Machine-learning estimates for known or invented materials:

crystal	symmetry	theory	predicted band gap Eg [eV]
TiMnNi2Ag4O8	P-1	ML-HSE06	1.89
Ni4Zn7	P-1	ML-HSE06	0.00
Lu2Hf2O5S2	I4/mmm, tetragonal	ML-DD-RSH-CAM with spin-orbit coupling	4.23
ordered ZnTe0.8S0.2	I-4, tetragonal	ML-DD-r2SCANH with spin-orbit coupling	2.36
Hf3Al4C6	R-3m, rhombohedral	ML-HSE06	0.00
Mg7Fe6CuO17	Cmmm, orthorhombic	ML-HSE06	2.59
KCdBr3	P63/mmc, hexagonal	ML-HSE06	3.97
SrNi2O4	R-3	ML-GW (G0W0@HSE06)	2.32
Ba3Fe3Se7	P63mc, hexagonal	ML-HSE06	1.81
Hg2RuCl6	C2/m, monoclinic	ML-G0W0 with spin-orbit coupling	2.27
Sr2BiIn3O8	R3m	ML-HSE06	3.19
Fe2Cu7AgPt6Au4	Cmmm, orthorhombic	ML-HSE06	0.00